Estimates for ideal, clean interfaces

Compound & Theory & Remark & Work of separation [J/m²] \\
\hline
Sr(001)/rock salt-structured NaF(001) interface & ML-r2SCAN+rVV10 & this method failed a lab check: a work of adhesion's change between two substrates & 0.26 \\
tetragonal Ni3P(101) deposited on cubic Na2Te(111) & ML-r2SCAN+rVV10 & this method failed a lab check: work of separation & 0.9 \\